A fitted model's guesses for materials that may not exist (not simulated directly)

formula	space group	functional	result
Cu2SnGeS4	P-1	ML-DFT-r2SCAN	ε_inf 11
LaLiSi	I41md	ML-r²SCAN+rVV10	G-modulus 36 GPa